Output of a DFT surrogate for materials that may not exist (not calculations).

Calculations on tetragonal CuMgNiF₆(110) surface in No. 102 (from the bulk band edges) with ML-HSE06 yield an E_vac − E_VBM of 9.07 eV.
Calculations on cubic La₁₂SnS₂₀(301) surface in No. 197 (from the bulk band edges) with ML-HSE06 yield an E_vac − E_VBM of 5.73 eV.
With ML-HSE06, we obtain for orthorhombic Lu₂SeS₂(010) surface in No. 71 (from the bulk band edges) an E_vac − E_VBM of 6.23 eV.
With ML-HSE06, we obtain for orthorhombic Sr₂VN₃(001) surface in No. 64 (from the bulk band edges) an E_vac − E_VBM of 4.72 eV.
Calculations on a (001) slab of orthorhombic lithium vanadium oxyfluoride (Li₂VO₂F) in No. 63 (from the bulk band edges) with ML-r²SCAN+U yield an E_vac − E_VBM of 3.43 eV.
With ML-r²SCAN+rVV10, we obtain for monoclinic ordered In₀.₅GaAl₀.₅S₃(100) surface in No. 15 (from the bulk band edges) an E_vac − E_VBM of 6.79 eV.
Calculations on the (13-2) surface of Y2GeO5 in C2/m (from the bulk band edges) with ML-r2SCAN yield an E_vac − E_VBM of 6.85 eV.
Calculations on rhombohedral YAgTeSe(101̄1) surface in No. 166 (from the bulk band edges) with ML-r²SCAN+rVV10 yield an E_vac − E_VBM of 5.47 eV.
Calculations on orthorhombic CaY₂Po₄(130) surface in No. 63 (from the bulk band edges) with ML-HSE06 yield an E_vac − E_VBM of 4.64 eV.
Calculations on monoclinic Sr₂Be(BrO₄)₂(001) surface in No. 12 (from the bulk band edges) with ML-HSE06 yield an E_vac − E_VBM of 7.36 eV.
With ML-r²SCAN+rVV10, we obtain for monoclinic ordered BaZrTe₁.₈Se₁.₂(111̄) surface in No. 15 (from the bulk band edges) an E_vac − E_VBM of 4.85 eV.
With ML-r2SCAN, we obtain for tetragonal SrAc₂CoS₅(102) surface in No. 140 (from the bulk band edges) an E_vac − E_VBM of 5.04 eV.
With ML-r2SCAN, we obtain for orthorhombic Sr₂Y₂O₅(101) surface in No. 62 (from the bulk band edges) an E_vac − E_VBM of 4.21 eV.
With ML-HSE06, we obtain for a (001) slab of monoclinic yttrium metaborate (YB₃O₆) in No. 5 (from the bulk band edges) an E_vac − E_VBM of 7.82 eV.
With ML-HSE06, we obtain for trigonal Sr₂MgTeO₆(011̄2) surface in No. 156 (from the bulk band edges) an E_vac − E_VBM of 6.98 eV.
Calculations on monoclinic SrYAgSe₃(001) surface in No. 11 (from the bulk band edges) with ML-r²SCAN+rVV10 yield an E_vac − E_VBM of 5.12 eV.
Calculations on a (0001) slab of rhombohedral yttrium indium oxide (YInO₃) in No. 148 (from the bulk band edges) with ML-r2SCAN yield an E_vac − E_VBM of 6.00 eV.
Calculations on the (1-10) surface of MoSi8As7S8 in P1 (from the bulk band edges) with ML-HSE06 yield an E_vac − E_VBM of 5.78 eV.
Calculations on hexagonal Sr₅As₃H(101̄0) surface in No. 193 (from the bulk band edges) with ML-HSE06 yield an E_vac − E_VBM of 4.10 eV.
With ML-HSE06, we obtain for a (101̄1) slab of hexagonal magnesium cyanamide (MgCN₂) in No. 194 (from the bulk band edges) an E_vac − E_VBM of 5.49 eV.
With ML-r²SCAN+U+rVV10, we obtain for tetragonal Ba₂FeO₃Br(001) surface in No. 129 (from the bulk band edges) an E_vac − E_VBM of 6.34 eV.
Calculations on tetragonal In₂GaP₃(001) surface in No. 119 (from the bulk band edges) with ML-HSE06 yield an E_vac − E_VBM of 5.15 eV.
With ML-r²SCAN+U, we obtain for triclinic V₃In₃Ag₄S₂O₂₀(201) surface in No. 2 (from the bulk band edges) an E_vac − E_VBM of 6.72 eV.
With ML-r²SCAN+U, we obtain for a (101̄3) slab of trigonal manganese niobate (MnNb₂O₆) in No. 162 (from the bulk band edges) an E_vac − E_VBM of 6.90 eV.